Machine-learning estimates, not calculations

4H-SiC, Al on Si's site next to interstitial Mn; estimated HSE06; binding energy (attraction positive) for Al_Si(-1) + Mn_i(+2) → Al_Si–Mn_i(+1) 1.45 eV
monoclinic HfO2, silver atom occupying a hafnium site paired with a Lu_Hf substitution; ML-predicted HSE06; stabilization energy of the pair in Ag_Hf(0) + Lu_Hf(-1) → Ag_Hf–Lu_Hf(-1) 0.49 eV
BN (F-43m), one Be atom in an interstitial position paired with Mo substituting for B at nearest-neighbour distance; surrogate HSE06; binding energy (positive if they attract) (Mo_B(+1) + Be_i(+1) → Mo_B–Be_i(+2)) 1.12 eV
zinc-blende GaAs (F-43m), nearest-neighbour configuration of the K_i defect and one La atom in place of a host Ga atom; ML-estimated HSE06; binding energy (positive if they attract) (between neutral defects) 0.14 eV
rhombohedral LaAlO3, nearest-neighbor pair of Sn in place of one La atom and a P_Al substitution; ML-predicted HSE06; binding energy (positive if they attract) (P_Al(+2) + Sn_La(-1) → P_Al–Sn_La(+1)) 0.57 eV
Cu2O (Pn-3m), Sb_Cu-H_i pair; ML-predicted HSE06; binding energy for Sb_Cu(+1) + H_i(0) → Sb_Cu–H_i(+1) 1.2 eV
wurtzite AlN, Br_N substitutional defect and substitutional Ba on the Al site side by side; ML-estimated HSE06; binding energy (positive if they attract) (Ba_Al(+1) + Br_N(+2) → Ba_Al–Br_N(+3)) 0.03 eV
bixbyite Y2O3, P on Y's site next to Zr on Y's site; ML-estimated HSE06; binding energy (positive if they attract) (P_Y(-2) + Zr_Y(+1) → P_Y–Zr_Y(-1)) 0.96 eV